ML-r2SCAN predicts that Ge in hcp Co at 850 K has a free energy of grain boundary segregation of -0.3 eV.

ML-r2SCAN gives a (110) slab of Cu3Rh4Ni2 (space group No. 12) a workfunction of 4.7 eV.